Rough figures, taken from calculations and perturbed at random

We ran approximate HSE06 on a Sn substitutional on Hf adjacent to a N substitutional on O in monoclinic hafnium(IV) oxide (P2_1/c, monoclinic) and found that its pairing energy for N_O[+] + Sn_Hf[0] ⇌ (N_O–Sn_Hf)[+] (energy cost of separating the pair) is 0.67 eV.